These calculated values have been blurred a little, so none is exact

According to approximate HSE, a Mg–Mg defect pair (Mg_Si–Mg_Si) in beta-silicon nitride (remark: the host may rearrange around Mg_Si–Mg_Si(0)) has an E_b (energy released on pairing) for neutral pair from neutral constituents of 1.72 eV. At the approximate HSE level, a vacancy–N defect pair (V_O–N_O) in rhombohedral lanthanum aluminate in R-3c shows an E_b (energy released on pairing) for neutral pair from neutral constituents of 2.05 eV. According to approximate HSE, a Sc–C defect pair (Sc_Ga–C_N) in wurtzite gallium nitride in P6₃mc has an E_b (energy released on pairing) for neutral pair from neutral constituents of -0.31 eV. At the approximate HSE level, a Si–Hf defect pair (Si_Al–Hf_Al) in 2H-aluminum nitride shows a (0/+) CTL above the VBM of 4.87 eV. At the approximate HSE level, a Sn–C defect pair (Sn_Hf–C_O) in monoclinic hafnium oxide in P2₁/c shows a (2+/4+) CTL above the VBM of 2.68 eV. At the approximate HSE level, a F–vacancy defect pair (Fᵢ–V_Si) in zinc blende Si₀.₅Ge₀.₅ (ordered alloy) (remark: v_Si–F_i(-2) can rearrange into a lower defect; F_i can rearrange into a lower defect) shows an E_b (energy released on pairing) for (V_Si-Fᵢ) (q = -2) from V_Si (q = -1) + Fᵢ (q = -1) of 1.04 eV. At the approximate HSE level, a Nb–Ca defect pair (Nb_Zr–Ca_Zr) in monoclinic zirconia shows an E_b (energy released on pairing) for (Ca_Zr-Nb_Zr) (q = -1) from Ca_Zr (q = -2) + Nb_Zr (q = +1) of 0.51 eV. At the approximate r²SCAN level, Pdᵢ migration in bulk 2H-tungsten diselenide in P6₃/mmc (neutral) shows a migration barrier within the (0 0 1) plane of 0.73 eV. According to approximate r²SCAN, Tiᵢ migration in zinc blende aluminum arsenide in F-43m (+1 charge state, unpaired electrons: 3) has a three-dimensional migration energy of 2.11 eV. At the approximate HSE level, a Hf–Al defect pair (Hf_In–Al_Ga) in IGZO in P2/m (ordered alloy) shows an E_b (energy released on pairing) for (Al_Ga-Hf_In) (q = +1) from Al_Ga (q = 0) + Hf_In (q = +1) of 0 eV. According to approximate HSE, a H–Al defect pair (Hᵢ–Al_Zn) in zinc blende ZnS has an E_b (energy released on pairing) for Fermi energy at the conduction band edge of 0.97 eV. According to approximate HSE, a vacancy–vacancy defect pair (V_S–V_Mo) in 2H-molybdenum disulfide (remark: a lower state of v_Mo–v_S(-1) may be missing) has an E_b (energy released on pairing) for (V_Mo-V_S) (q = -1) from V_Mo (q = -1) + V_S (q = 0) of 2.21 eV. At the approximate HSE level, a Ge–C defect pair (Ge_In–C_O) in bixbyite indium oxide in Ia-3 (remark: the host may rearrange around C_O–Ge_In(+5); C_O–Ge_In(+5) may not be converged; the host may rearrange around C_O(+4)) shows an E_b (energy released on pairing) for (C_O-Ge_In) (q = +5) from C_O (q = +4) + Ge_In (q = +1) of -0.12 eV. At the approximate HSE level, Be on Ga's site next to Ca on Ga's site in beta-Ga2O3 in C2/m shows an E_b (energy released on pairing) for Fermi energy at mid-gap of 0.12 eV. At the approximate HSE level, a B–Au defect pair (B_Si–Au_Si) in diamond cubic silicon in Fd-3m shows a (-/0) CTL below the CBM of 0.55 eV. At the approximate r²SCAN level, Oᵢ migration in bcc molybdenum in Im-3m shows a three-dimensional migration energy of 0.58 eV. According to approximate HSE, S on N's site next to a vacancy of B in BN in F-43m has an E_b (energy released on pairing) for (S_N-V_B) (q = +1) from S_N (q = +1) + V_B (q = 0) of 2.63 eV. At the approximate HSE level, Y migration by the vacancy mechanism in Al2O3 in C2/m (θ-phase, on Al's site, paired with a vacancy of Al, charge -3) shows a migration barrier along [0 1 0] of 3.17 eV. At the approximate HSE level, a N–N defect pair (N_O–N_O) in quartz (silica) in P3₂21 (remark: the host may rearrange around N_O–N_O(+3); N_O–N_O(+3) may not be converged; the host may rearrange around N_O–N_O(+2)) shows a (2+/3+) CTL above the VBM of 0.89 eV. According to approximate HSE, Se on P's site next to interstitial H in zinc-blende InP in F-43m has an E_b (energy released on pairing) for (Se_P-Hᵢ) (q = 0) from Se_P (q = +1) + Hᵢ (q = -1) of 0.36 eV. According to approximate HSE, N on O's site next to P on Si's site in ZrSiO4 in I41/amd has an E_b (energy released on pairing) for neutral pair from neutral constituents of 4.2 eV. According to approximate r²SCAN, Coᵢ migration in tetragonal strontium titanate in I4/mcm (+3 charge state, unpaired electrons: 2) (remark: If the spin changes on the way, to 4 unpaired electrons, the barrier in HSE06 could be as low as 1.76 eV) has a three-dimensional migration energy of 2.19 eV. According to approximate HSE, F on O's site next to N on O's site in cubic Y2O3 in Ia-3 (remark: F_O–N_O(+5) may not be converged) has a (3+/5+) CTL above the VBM of 0.75 eV. According to approximate HSE, Mg on Sc's site next to N on O's site in cubic Sc2O3 in Ia-3 (remark: Mg_Sc–N_O(+4) can rearrange into a lower defect; the host may rearrange around Mg_Sc–N_O(+4); the host may rearrange around Mg_Sc(+1)) has an E_b (energy released on pairing) for Fermi level at the host's own trapped hole's level of 1.28 eV.